# Approximate values from a learned model

Crystal, Symmetry, Case, Functional, Result
monoclinic Hf-Zr-Co-Pt compound Hf2Zr6Co11Pt, Cm, "Co_Zr + Zr_Co antisite pair, charge: 0", ML-r2SCAN, E_f (close antisite pair) 1.30 eV
monoclinic sodium thallium tin selenide (NaTlSn2Se4), P2/m, -, ML-r2SCAN, electrical resistivity at 300 K 89 μΩ cm